# Values estimated by a neural network for known or invented materials

We ran ML-r2SCAN+rVV10 on the bcc Ta(100)/tetragonal Ba2HfS4(001) interface (remark: this method failed a lab check) and found that its W_sep is 1.40 J/m^2.
We ran ML-r2SCAN+rVV10 on the orthorhombic Mo2C(101)/cubic BaTe(100) interface (remark: this method failed a lab check) and found that its W_sep is 1.40 J/m^2.
We ran ML-r2SCAN+rVV10 on the orthorhombic CaZrO3(100)/cubic SrO(100) interface (remark: this method failed a lab check) and found that its W_sep is 0.88 J/m^2.
When the tetragonal Hf5Te4(110)/cubic Si(100) interface, coincidence cell 2 is calculated with ML-r2SCAN+rVV10 (remark: this method failed a lab check), the W_sep is 1.37 J/m^2.
We ran ML-r2SCAN+rVV10 on P-3m1 Cs2PtC2(10-10) on P6/mmm LaGa2(10-12) (remark: this method failed a lab check) and found that its W_sep is 0.59 J/m^2.
When P-4m2 AlInP2(112) [zincblende (110)] on I41/a HfGeO4(001) is calculated with ML-r2SCAN+rVV10 (remark: this method failed a lab check), the W_sep is 0.77 J/m^2.
We ran ML-r2SCAN+rVV10 on the hcp Os(0001)/trigonal MgCl2(0001) interface (remark: this method failed a lab check) and found that its W_sep is 0.31 J/m^2.
When the cubic CuI(110)/c-BN(110) interface is calculated with ML-r2SCAN+rVV10 (remark: this method failed a lab check), the W_sep is 0.17 J/m^2.
We ran ML-r2SCAN+rVV10 on the tetragonal LaOBr(001)/rhombohedral AlF3(01-12) interface (remark: this method failed a lab check) and found that its W_sep is 0.29 J/m^2.
We ran ML-r2SCAN+rVV10 on the hexagonal V2AlC(0001)/Cd2GeO4(100) [Pnma] interface, coincidence cell 2 (remark: this method failed a lab check) and found that its W_sep is 2.83 J/m^2.
We ran ML-r2SCAN+rVV10 on the monoclinic Sr2Ru3O10(100)/cubic CdS(110) interface (remark: this method failed a lab check) and found that its W_sep is 0.78 J/m^2.
We ran ML-r2SCAN+rVV10 on the rhombohedral RbYS2(10-14)/fcc Al(110) interface (remark: this method failed a lab check) and found that its W_sep is 0.79 J/m^2.
We ran ML-r2SCAN+rVV10 on the tetragonal TaAs(001)/tetragonal Mo5Si3(110) interface (remark: this method failed a lab check) and found that its W_sep is 4.96 J/m^2.
We ran ML-r2SCAN+rVV10 on the trigonal HfS2(0001)/cubic Li3Sb(111) interface (remark: this method failed a lab check) and found that its W_sep is 0.66 J/m^2.
We ran ML-r2SCAN+rVV10 on the cubic LaN(100)/rock-salt LiF(100) interface (remark: this method failed a lab check) and found that its W_sep is 0.45 J/m^2.
We ran ML-r2SCAN+rVV10 on I4/mcm BaTe2(100) on P4/nmm SnO(001) (remark: this method failed a lab check) and found that its W_sep is 0.31 J/m^2.
We ran ML-r2SCAN+rVV10 on the tetragonal TlAlF4(001)/cubic YB6(111) interface (remark: this method failed a lab check) and found that its W_sep is 0.36 J/m^2.
We ran ML-r2SCAN+rVV10 on the cubic LaNi2(100)/CsCl-type TbZn(110) interface (remark: this method failed a lab check) and found that its W_sep is 2.46 J/m^2.
We ran ML-r2SCAN+rVV10 on Fm-3m CeO2(111) on Pm-3m Ni3Ge(111) (remark: this method failed a lab check) and found that its W_sep is 1.94 J/m^2.
When the tetragonal Ni3P(110)/monoclinic ZrO2(111) interface is calculated with ML-r2SCAN+rVV10 (remark: this method failed a lab check), the W_sep is 1.22 J/m^2.
When the rhombohedral Ga3PO7(11-20)/trigonal MgI2(0001) interface, coincidence cell 2 is calculated with ML-r2SCAN+rVV10 (remark: this method failed a lab check), the W_sep is 0.34 J/m^2.
We ran ML-r2SCAN+rVV10 on the tetragonal AgAlS2(101)/CaFe2O4-type SrIn2O4(101) interface (remark: this method failed a lab check) and found that its W_sep is 1.50 J/m^2.
We ran ML-r2SCAN+rVV10 on P4/mmm TiAlN2(001) [rock salt (100)] on P63/mmc WSe2(0001) (remark: this method failed a lab check) and found that its W_sep is 0.91 J/m^2.
We ran ML-r2SCAN+rVV10 on Pm-3m KMgF3(100) on P-3m1 MgBe2N2(0001) (remark: this method failed a lab check) and found that its W_sep is 0.89 J/m^2.